# A fitted model's guesses for materials that may not exist (not calculations)

Formula; Method; W_ad (unrelaxed) [J/m²]
ML Bi2Se3/TiS2; ML-r2SCAN+rVV10; 0.25
monolayer GeSe on RuAl(110); ML-r2SCAN+rVV10; 3.11
ML MoSi2N4/CuZn (110); ML-r2SCAN+rVV10; 0.36
ML ZrNCl/Cu3Au (111); ML-r2SCAN+rVV10; 0.35
monolayer MoS2 on HfN(100); ML-r2SCAN+rVV10; 1.52
ML ZrS3/Ir (110); ML-r2SCAN+rVV10; 3.42
ML InSe/ZrTe2; ML-r2SCAN+rVV10; 0.26
monolayer GaSe on TiN(100); ML-r2SCAN+rVV10; 0.59
ML h-BN/TiSe2; ML-r2SCAN+rVV10; 0.26
ML SnSe/ZrSiS; ML-r2SCAN+rVV10; 0.39
ML arsenene/Ru (11-20); ML-r2SCAN+rVV10; 4.71
ML PdS2/CoSi2 (111); ML-r2SCAN+rVV10; 1.14
ML MoSe2/Pd (110); ML-r2SCAN+rVV10; 1.47
ML ZrNCl/Tl (0001); ML-r2SCAN+rVV10; 0.37
ML SnS/Sc (0001); ML-r2SCAN+rVV10; 4.67
ML PtTe2/Ru (10-11); ML-r2SCAN+rVV10; 2.10
ML h-BN/Ti2CCl2; ML-r2SCAN+rVV10; 0.26
ML GaS/Pt (110); ML-r2SCAN+rVV10; 1.27
ML BiOCl/Ta2Se; ML-r2SCAN+rVV10; 0.26
ML MoSi2N4/AuAl2 (111); ML-r2SCAN+rVV10; 0.30
ML BiOI/Tl (0001); ML-r2SCAN+rVV10; 0.36
ML Bi2Se3/Pd (111); ML-r2SCAN+rVV10; 1.56
monolayer α-In2Se3 (tetrahedral In down) on 1T-TaS2; ML-r2SCAN+rVV10; 0.25
monolayer HfS2 on Ti(0001); ML-r2SCAN+rVV10; 3.16
ML PtS2/Ni (110); ML-r2SCAN+rVV10; 2.26
ML MoTe2/Re (0001); ML-r2SCAN+rVV10; 1.42
ML MoSSe (Se side down)/Rh (100); ML-r2SCAN+rVV10; 1.57
ML Sb2Te3/Cu3Au (111); ML-r2SCAN+rVV10; 1.01
ML WSi2N4/graphite; ML-r2SCAN+rVV10; 0.35
monolayer Bi2Te3 on As(0001); ML-r2SCAN+rVV10; 0.28
ML Bi2Te3/Rh (111); ML-r2SCAN+rVV10; 1.89
ML PtS2/WSi2 (110); ML-r2SCAN+rVV10; 1.43